Surrogate-model predictions

We ran ML-r2SCAN+rVV10 on the orthorhombic Pd3S(001)/cubic TiIr3(110) interface and found that its separation work is 3.74 J m⁻².

When Fm-3m Au(111) on Fm-3m KCl(100) is calculated with ML-r2SCAN+rVV10 (remark: this method failed a lab check: work of separation), the separation work is 0.4 J m⁻².

We ran ML-r2SCAN+rVV10 on the orthorhombic TaNi3(100)/CsCl-type TbZn(110) interface and found that its separation work is 3.43 J m⁻².

When the orthorhombic KAuO2(010)/cubic BaF2(110) interface is calculated with ML-r2SCAN+rVV10, the separation work is 0.52 J m⁻².

When P21/m TaSe3(001) on P63/mmc Mg(10-10) is calculated with ML-r2SCAN+rVV10, the separation work is 1.13 J m⁻².

When the hexagonal Ti2AlC(0001)/bcc Mo(110) interface is calculated with ML-r2SCAN+rVV10, the separation work is 4.89 J m⁻².

We ran ML-r2SCAN+rVV10 on the tetragonal Hf2Ge(112)/cubic ZrRu(110) interface and found that its separation work is 3.49 J m⁻².

When the monoclinic Gd3BiO3(001)/orthorhombic Au2O3(100) interface is calculated with ML-r2SCAN+rVV10, the separation work is 4.52 J m⁻².

We ran ML-r2SCAN+rVV10 on La(001) on a Ga-terminated Ti2GaC(0001) (211 MAX type) substrate (remark: this method has passed no lab check, and failed one on pairs that react) and found that its ideal work of separation (W_sep) is 2.42 J m⁻².

When the trigonal Ti6O(0001)/hexagonal TaB2(0001) interface is calculated with ML-r2SCAN+rVV10, the separation work is 7.94 J m⁻².

When the WC-type MoP(10-10)/orthorhombic Rb2PtS2(001) interface is calculated with ML-r2SCAN+rVV10 (remark: this method failed a lab check: work of separation), the separation work is 0.62 J m⁻².

We ran ML-r2SCAN+rVV10 on the orthorhombic Pt3Ge2(101)/WC-type MoP(10-10) interface and found that its separation work is 2.09 J m⁻².

We ran ML-r2SCAN+rVV10 on the tetragonal Sn(100)/hexagonal GaS(0001) interface (remark: this method failed a lab check: work of separation) and found that its separation work is 0.31 J m⁻².

When the orthorhombic Ir2Si(010)/rhombohedral RbSmO2(10-14) interface is calculated with ML-r2SCAN+rVV10 (remark: this method failed a lab check: work of separation), the separation work is 1.3 J m⁻².

We ran ML-r2SCAN+rVV10 on Ce(111) on a TiAl-terminated Ti3AlC(001) (antiperovskite type) substrate (remark: this method has passed no lab check, and failed one on pairs that react) and found that its ideal work of separation (W_sep) is 2.56 J m⁻².

When Sr(001) on Ti-ended PbTiO3(100) (tetragonal perovskite structure) is calculated with ML-r2SCAN+rVV10 (remark: this method failed a lab check: a work of adhesion's change between two substrates), the ideal work of separation (W_sep) is 1.99 J m⁻².

When F-43m InP(110) on R3m BaTiO3(11-20) is calculated with ML-r2SCAN+rVV10, the separation work is 1.13 J m⁻².

We ran ML-r2SCAN+rVV10 on the MoSi2-type TaNi2(110)/bcc K(111) interface and found that its separation work is 1.06 J m⁻².

We ran ML-r2SCAN+rVV10 on the L12 ThRh3(100)/orthorhombic SrN6(011) interface (remark: this method failed a lab check: work of separation) and found that its separation work is 1.09 J m⁻².

We ran ML-r2SCAN+rVV10 on the WC-type MoP(10-10)/bcc Na(100) interface and found that its separation work is 1.72 J m⁻².

When the tetragonal Ba2OTe(001)/ferroelectric orthorhombic HfO2(100) interface is calculated with ML-r2SCAN+rVV10, the separation work is 0.88 J m⁻².

We ran ML-r2SCAN+rVV10 on the tetragonal BaMoO4(001)/hexagonal ZnS(10-10) interface and found that its separation work is 0.57 J m⁻².

When the fcc Cu(100)/tetragonal BaSrTi2O6(110) [perovskite (100)] interface is calculated with ML-r2SCAN+rVV10 (remark: this method failed a lab check: work of separation), the separation work is 1.42 J m⁻².

When the hexagonal Sc2O2S(0001)/β-YSF(0001) interface is calculated with ML-r2SCAN+rVV10, the separation work is 0.82 J m⁻².

When the bcc Nb(110)/TiSi2-type RuAl2(001) interface is calculated with ML-r2SCAN+rVV10 (remark: this method failed a lab check: work of separation), the separation work is 3.93 J m⁻².

We ran ML-r2SCAN+rVV10 on the hexagonal Ti(10-11)/cubic LaZn(111) interface and found that its separation work is 2.67 J m⁻².

We ran ML-r2SCAN+rVV10 on P21/m Pt6Si5(001) on Pm-3m ZrRh3(110) and found that its separation work is 4.63 J m⁻².

When P4/nmm ZrSiS(001) on Fm-3m Co2FeAl(111) is calculated with ML-r2SCAN+rVV10, the separation work is 1.82 J m⁻².

When I-42d CdSnAs2(101) on P42/mnm TiO2(100) is calculated with ML-r2SCAN+rVV10, the separation work is 0.35 J m⁻².

When P-3m1 Ta2C(01-11) on I-4 InPS4(100) is calculated with ML-r2SCAN+rVV10 (remark: this method failed a lab check: work of separation), the separation work is 2.43 J m⁻².

We ran ML-r2SCAN+rVV10 on the α-W(110)/α-Al(111) interface and found that its separation work is 4.34 J m⁻².

We ran ML-r2SCAN+rVV10 on the rhombohedral Sr2NI(0001)/zircon-type CaCrO4(100) interface and found that its separation work is 0.21 J m⁻².